Rough figures, taken from calculations and perturbed at random

monoclinic HfO2, W hopping between interstitial positions, +2 charge state | approximate DFT-r2SCAN (remark: The program warned of excitonic_instability at the lowest form or on the highest hop, so an electronic state may not be the lowest; At the highest saddle the closed shell isn't the lowest electronic state; If the spin changes on the way, to 2 unpaired electrons, the barrier in r2SCAN could be as low as 2.65 eV; If the spin changes on the way, to 2 unpaired electrons, the barrier in HSE06 could be as low as 2.78 eV) | migration barrier (along [1 0 1]) 2.76 eV